Approximate values from a learned model (not first-principles results).

(110) La2Cu4PdAu surface (No. 123)
functional: ML-r2SCAN+rVV10
surface energy per unit area: 1.13 J m⁻²

(21-30) BiInO2 surface (No. 194)
functional: ML-DFT (r2SCAN)
surface energy per unit area: 0.80 J m⁻²